Estimated by a model fitted to DFT

## Nb2AlC (0001) on a cubic TaN (100) substrate
ML-predicted r2SCAN+rVV10 results
work of separation W_sep: 4 J/m²

## film of Au (001) on Sr-terminated SrHfO3 (010) (orthorhombic perovskite structure)
ML-predicted r2SCAN+rVV10 results
remark: this method failed a lab check: a work of adhesion's change between two substrates
work of separation W_sep: 0.9 J/m²

## Nb (110) on a TiSi2 (010) [Fddd] substrate
ML-predicted r2SCAN+rVV10 results
work of separation W_sep: 4 J/m²

## Ra (100) on a Bi2TeO6 (010) substrate
ML-predicted r2SCAN+rVV10 results
remark: this method failed a lab check: work of separation
work of separation W_sep: 2.5 J/m²

## P63/m Nb3Se4(10-10) on F-43m CdSe(110)
ML-predicted r2SCAN+rVV10 results
remark: this method failed a lab check: work of separation
work of separation W_sep: 0.8 J/m²

## Nb2C (100) on a ZrSiS (001) substrate
ML-predicted r2SCAN+rVV10 results
work of separation W_sep: 2.2 J/m²

## YSe (100) on a CoB (210) substrate
ML-predicted r2SCAN+rVV10 results
work of separation W_sep: 2.7 J/m²

## Ga (100) on a Cu (110) substrate
ML-predicted r2SCAN+rVV10 results
work of separation W_sep: 2.5 J/m²

## AlGa3N4 (010) [wurtzite (11-20)] on a MgGeN2 (010) substrate
ML-predicted r2SCAN+rVV10 results
work of separation W_sep: 4.2 J/m²

## P4/mmm TaRu(101) on R-3m Bi(0001)
ML-predicted r2SCAN+rVV10 results
work of separation W_sep: 1.8 J/m²

## Fe (110) on an IrSi (010) substrate
ML-predicted r2SCAN+rVV10 results
work of separation W_sep: 4.2 J/m²

## IrO2 (110) on a BP (110) substrate
ML-predicted r2SCAN+rVV10 results
remark: this method failed a lab check: work of separation
work of separation W_sep: 2.2 J/m²